Estimated by a model fitted to DFT

Compound & Symmetry & Case & Functional & Remark & Result \\
\hline
polar orthorhombic HfO2 & - & single Y atom replacing Hf next to As on the O sublattice & ML-HSE06 & shallow levels aren't counted & CBM-referenced depth of ε(+2/0) 3.76 eV \\
wurtzite AlN & - & Sb on the Al sublattice as a nearest neighbour of a single C interstitial & surrogate HSE06 & - & defect-pair binding energy for Sb_Al(0) + C_i(-2) → Sb_Al–C_i(-2) 1.38 eV \\
bixbyite In2O3 & - & Sc on the In sublattice paired with one Y atom in place of a host In atom at nearest-neighbour distance & ML-HSE06 & shallow levels aren't counted & transition level above valence band (+1/0) 0.39 eV \\
bixbyite Y2O3 & - & Be_Y-F_O complex & ML-predicted HSE06 & - & Fermi-level-dependent binding energy at the conduction band's bottom 0.34 eV \\
hexagonal La2O3 & - & one Ta atom in place of a host La atom directly beside Mg occupying one La site & ML-predicted HSE06 & shallow levels aren't counted & E(-1/-3) − E_VBM 5.11 eV \\
tetragonal ZrO2 & - & mobile interstitial Si carrying total charge -2 & ML-estimated r2SCAN & - & migration enthalpy 1.24 eV \\
TiO2 & I41/amd & -1 state of P on interstitial sites, anatase & ML-r2SCAN & - & long-range migration barrier 1.18 eV \\
germanium & - & Al on the Ge site next to a Cr_i interstitial & ML-predicted HSE06 & - & complex binding energy with E_F at the valence band's top 0.88 eV \\